AsCu2MgSb2Te (P-4m2) was studied in ML-r²SCAN, where its cohesive energy with spin-orbit coupling equals 2.92 eV/atom.
Within ML-r²SCAN, CGaHfMn (P-3m1) is found to have a cohesive energy with spin-orbit coupling of 5.43 eV/atom.
Ga2Ir3Ni (P-4m2) was studied in ML-r²SCAN, where its cohesive energy with spin-orbit coupling equals 5.14 eV/atom.
Within ML-r²SCAN, Zr6ON6 (R3m) is found to have a cohesive energy with spin-orbit coupling of 7.07 eV/atom.
Within ML-r²SCAN, GaSn5Sr (P63/mmc) is found to have a cohesive energy with spin-orbit coupling of 2.96 eV/atom.
SbSr (P63/mmc) was studied in ML-r²SCAN+rVV10, where its cohesive energy with spin-orbit coupling equals 3.46 eV/atom.
Within ML-r²SCAN, B7Sc48Ta16Ti (Fm-3m) is found to have a cohesive energy with spin-orbit coupling of 5.08 eV/atom.
Within ML-r²SCAN+rVV10, AgOs4Te8 (F-43m) is found to have a cohesive energy with spin-orbit coupling of 4.03 eV/atom.